Surrogate-model predictions

* bulk 2H-WSe2, first-neighbour pair formed by an extra Co atom between lattice sites and Mg substituting for W: ML-estimated HSE06 binding energy with the Fermi level at the conduction band's bottom 1.36 eV